Predictions of a model fitted to DFT for real and hypothetical materials:

ML-r2SCAN+rVV10 predicts that the (11-1) face of Ca2Mg9Se16TeZn6 (space group Cm) (from the bulk band edges) has an E_vac − E_VBM of 5.8 eV.